Estimates, from a fitted model

# ML-estimated C12 [GPa]; ML-estimated enthalpy of formation [eV/atom]; ML-estimated thermal conductivity [W/(cm K)]; ML-estimated modulus of rigidity [gigapascals]
CuMoAsF11 11.5 -2.2 0.011 10.2
Co4Gd3Si13 74 -0.54 0.17 83
LiNaO4Se 27.1 -1.6 0.020 21.7
Ir17Ni4Si6Yb5 157 -0.70 0.10 89
MgAs 37.0 -0.59 0.023 31.1
As0.8P0.2 30.8 0.00 0.047 24.0
Ti1.2Ni0.8 105 -0.32 0.08 59
MgO9Pb3Sb2 74 -1.7 0.018 54
BrN 5.5 0.23 0.020 4.25
CdClF 40.5 -1.9 0.019 19.9
Ca5P3O12Cl0.75F0.25 45.0 -3.3 0.021 41.6
CdF3Li 48.1 -2.7 0.026 29.7
Li2N18Si4Sn9 115 -0.42 0.09 96
Fe5Lu3O12 114 -2.6 0.058 74
LuPt2 142 -1.0 0.11 79
ZnTe0.5Se0.5 46.7 -0.72 0.069 26.3
BaBr3Li 17.6 -2.3 0.0073 14.2
HO6P2Y 44.5 -2.7 0.026 28.6
H4CV2S 37.5 -0.38 0.09 45.2
Dy0.2Ho1.8Ti2O7 124 -3.6 0.018 100
ordered Mg0.5Zn0.5 39.4 -0.12 0.68 27.7
CdPtSe2 46.0 -0.47 0.024 19.4
Co2FePb 120 0.12 0.32 45.5
CsSe0.04F0.96 13.7 -2.8 0.0064 9.1
Cu1.93Au0.03S 77 -0.26 0.009 24.9
SeF6 [Im-3m] 3.03 -1.6 0.015 3.95
Ag4Ba5 15.0 -0.22 0.017 8.6
W0.95Co0.05 225 0.02 0.50 146
Bi2CdCl8 16.9 -1.1 0.0048 9.8
MoNbNi 171 -0.17 0.19 90
Fe2.32Ni0.68 123 -0.01 0.64 60
MoC 225 -0.19 1.3 238